Machine-learning estimates, not calculations

{"compound": "wurtzite GaN", "system": "Be_i interstitial beside substitutional I on the N sublattice", "method": "ML-HSE06", "binding energy (positive if they attract) (Fermi level at the conduction band's bottom) [eV]": 0.59}